Neural-network predictions for real and hypothetical materials (not simulated directly).

- CaAgGe2O6 (C2/c): ML-r2SCAN conduction-band effective mass 11.1 m0